Machine-learning estimates, not calculations

1. PrPt2(110) [Fd-3m] on an AlAs(110) [F-43m] substrate: estimated r2SCAN+rVV10 (remark: this method failed a lab check: work of separation) work of separation per unit area 1.95 J/m2
2. P3112 V6C5(0001) on Fm-3m ScB12(111): estimated r2SCAN+rVV10 work of separation per unit area 5.92 J/m2
3. LiZn(111) [Fd-3m] on a PbO(100) [Pbcm] substrate: estimated r2SCAN+rVV10 (remark: this method failed a lab check: work of separation) work of separation per unit area 0.52 J/m2
4. P-62m TaN(10-10) on Cmcm CaAg(111): estimated r2SCAN+rVV10 work of separation per unit area 2.89 J/m2
5. RuSi(110) [P213] on an AgCl(100) [Fm-3m] substrate: estimated r2SCAN+rVV10 work of separation per unit area 1.22 J/m2
6. Co2FeAl(111) [Fm-3m] on an YSi2(10-10) [P6/mmm] substrate: estimated r2SCAN+rVV10 work of separation per unit area 4.08 J/m2
7. La(111) deposited on NaTaO3(001) (orthorhombic perovskite structure): estimated r2SCAN+rVV10 (remark: this method failed a lab check: a work of adhesion's change between two substrates) interface separation energy 1.52 J/m2
8. W2B(001) [I4/mcm] on an AgBr(100) [Fm-3m] substrate: estimated r2SCAN+rVV10 (remark: this method failed a lab check: work of separation) work of separation per unit area 1.93 J/m2
9. Li2O(111) [Fm-3m] on a ZnTe(100) [F-43m] substrate: estimated r2SCAN+rVV10 work of separation per unit area 0.51 J/m2
10. InGaP2(100) [P-4m2] [zincblende (110)] on a RuGa2(111) [Fddd] substrate: estimated r2SCAN+rVV10 work of separation per unit area 1.43 J/m2
11. P6/mmm LaCu2(10-10) on P212121 Ag2GeO3(010): estimated r2SCAN+rVV10 (remark: this method failed a lab check: work of separation) work of separation per unit area 3.41 J/m2
12. V(110) deposited on Nb2C(01−11) (anti-CdI2 structure): estimated r2SCAN+rVV10 (remark: this method has passed no lab check, and failed one on pairs that react) interface separation energy 4.67 J/m2